Surrogate-model predictions

ML-r2SCAN+rVV10 run on Ag (100)/Al (111) finished: work of separation = 2.01 J/m²
ML-r2SCAN+rVV10 run on I4/mcm Ta2Ni(101) on R-3m Ba2PCl(0001) (remark: this method failed a lab check: work of separation) finished: work of separation = 0.83 J/m²